# Approximate values from a learned model for possibly hypothetical materials (not simulated directly)

formula & space group & theory & predicted band-gap energy [eV] \\
\hline
Al$_{5}$Bi$_{4}$Sb$_{6}$As$_{15}$ & No. 164 & ML-r²SCAN+rVV10 & 0.00 \\